Rough figures, taken from calculations and perturbed at random

crystal, case, functional, binding energy for Fermi level in the middle of the gap (energy released on pairing) [eV]
monoclinic HfO2, calcium–sulfur complex (CaHf–SO), approximate HSE06, 0.32